# Estimates from a network trained on simulations for materials that may not exist

Q: What does ML-r2SCAN give for a (102) slab of Ge$_{2}$PdRh in P4/nmm?
A: The vacuum work function is 4.69 eV.

Task: estimate the ML-r2SCAN result for Bi$_{32}$F$_{40}$InLi$_{7}$ in P$\bar{4}$.
Answer: predicted VBM–CBM gap 0.29 eV

Task: estimate the ML-HSE06 + SOC result for the interface of InP$_{0.125}$Sb$_{0.875}$ with In$_{0.4375}$Al$_{0.5625}$As$_{0.125}$Sb$_{0.875}$, strained to InP$_{0.125}$Sb$_{0.875}$ (110) (remark: this method failed a lab check).
Answer: CBO (In$_{0.4375}$Al$_{0.5625}$As$_{0.125}$Sb$_{0.875}$ − InP$_{0.125}$Sb$_{0.875}$) 0.42 eV

Q: What does ML-r2SCAN give for CoPtRh in P3m1?
A: The modulus of rigidity (G) is 110 GPa.

Q: What does ML-r2SCAN give for TiIrGa2 in Cmcm?
A: The predicted VBM–CBM gap is 0.00 eV.

Q: What does an ML model of the study of adsorption in HSE06 (starting from r2SCAN's structures) give for a (11$\bar{2}$0) slab of WZr$_{2}$ in P6$_{3}$/mmc?
A: The oxygen adsorption energy calculated with the HSE06 hybrid functional is -3.20 eV.

Task: estimate the ML-r2SCAN result for Zr2NbCrSi3 in C2/m.
Answer: plasma frequency 1.85 eV

Q: What does ML-r2SCAN+rVV10 give for Li2ZnSiO4 in Pc?
A: The static relative permittivity is 6.21.

Q: What does ML-r2SCAN give for amorphous Sb71Al24La5 oxynitride with 36% N (remark: a learned potential made the glass)?
A: The predicted bandgap with tail states is 2.06 eV.

Task: estimate the ML-r2SCAN+rVV10 result for the Al-terminated LiAlO$_{2}$(101) (γ-LiAlO2 type)/Pd(001) interface (remark: this method failed a lab check).
Answer: work of interfacial separation per unit area 1.48 J m-2

Q: What does ML-r2SCAN and r2SCAN+rVV10 give for Rb3TaS4 in I-43m?
A: The optical permittivity ε$_{opt}$ is 3.42.

Q: What does ML-r2SCAN+rVV10 with HSE06 band edges give for the SiO$_{2}$(0001) (quartz structure)/Na(110) interface?
A: The electron injection barrier is 0.83 eV.

Task: estimate the ML-r2SCAN+rVV10 result for Ag$_{6}$Ce$_{3}$Rb$_{3}$S$_{2}$ in P1 (remark: without LO-TO splitting).
Answer: ω$_{max}$(Γ) 234 cm-1

Task: estimate the ML-r2SCAN+rVV10 with HSE06 band edges result for ML PdS$_{2}$ on a TaN(110) electrode (remark: this method failed a lab check).
Answer: electron injection barrier 1.17 eV

Q: What does ML-r2SCAN+rVV10 with HSE06 band edges give for orthorhombic KCuO$_{2}$(110)/tetragonal Cu$_{2}$WS$_{4}$(001)?
A: The VBO (KCuO$_{2}$ − Cu$_{2}$WS$_{4}$) is 0.48 eV.

Q: What does ML-r2SCAN give for amorphous Co75Sn25 oxide (remark: a learned potential made the glass)?
A: The low-frequency dielectric constant is 13.8.

Q: What does ML-r2SCAN give for Mn$_{6}$(PO$_{4}$)$_{4}$·H$_{2}$O in Cc?
A: The modulus of rigidity (G) is 38.3 GPa.

Q: What does ML-HSE06 give for BaRa2S3O12 in C2/m?
A: The predicted VBM–CBM gap is 7.23 eV.

Q: What does an ML model of a dielectric-dependent hybrid + SOC give for the interface of SrZr$_{0.5}$Sn$_{0.5}$O$_{3}$ with KTa$_{0.5}$Nb$_{0.5}$O$_{3}$, strained to CaTiO$_{3}$ (001) (remark: this method failed a lab check)?
A: The VBO (SrZr$_{0.5}$Sn$_{0.5}$O$_{3}$ − KTa$_{0.5}$Nb$_{0.5}$O$_{3}$) is -0.35 eV.

Q: What does ML-r2SCAN give for Ni3Rh2B2 in C2/m?
A: The heat of formation is -0.22 eV per atom.

Q: What does ML-r2SCAN give for a neutral Au vacancy in Au4B3 in C2/c (Au-rich)?
A: The E$_{f}$ is 0.76 eV.

Task: estimate the ML-r2SCAN result for CoNi3Ga4 in Im-3m.
Answer: predicted VBM–CBM gap 0.00 eV

Task: estimate the ML-HSE06 + SOC result for the interface of Hg$_{0.625}$Zn$_{0.375}$Te with Cd$_{0.6875}$Mg$_{0.3125}$Te, strained to Zn$_{0.125}$Cd$_{0.875}$Te (001) (remark: this method failed a lab check).
Answer: CBO (Cd$_{0.6875}$Mg$_{0.3125}$Te − Hg$_{0.625}$Zn$_{0.375}$Te) 0.89 eV

Q: What does ML-r2SCAN and r2SCAN+rVV10 give for Rb2CsSbS4 in Fddd?
A: The optical permittivity ε$_{opt}$ is 3.36.

Q: What does ML-r2SCAN give for Nb$_{2}$O$_{5}$ in Pbam?
A: The CBM effective mass is 0.83 m_0.

Task: estimate the ML-r2SCAN+U result for FeO$_{8}$P$_{2}$Te in P$\bar{1}$ (remark: without LO-TO splitting).
Answer: ω$_{max}$(Γ) 1222 cm-1

Q: What does an ML model of the bands' velocities (r2SCAN, with PBEsol's spin-orbit correction) give for Cr$_{5}$SbSe$_{4}$ in Immm?
A: The r2SCAN plasma frequency is 2.75 eV.

Task: estimate the ML-r2SCAN+rVV10 result for glassy In$_{19}$Si$_{12.4}$Ge$_{5.1}$O$_{63.5}$ (remark: a learned potential made the glass).
Answer: dens. 4.94 g cm⁻³

Task: estimate the ML-r2SCAN+rVV10 result for Co$_{2}$Cu$_{6}$Ru$_{2}$Se$_{7}$ in P1.
Answer: plasma frequency 1.10 eV

Task: estimate the ML-r2SCAN result for SrZnOS in P1.
Answer: modulus of rigidity (G) 29.3 GPa

Q: What does ML-HSE06 + SOC give for Si0.0625Ge0.9375/Si on GaAs(110) (remark: this method failed a lab check)?
A: The CBO (Si − Si$_{0.0625}$Ge$_{0.9375}$) is -0.44 eV.

Task: estimate the ML-r2SCAN result for Te3Cu3Ga2 in Cmcm.
Answer: predicted VBM–CBM gap 0.00 eV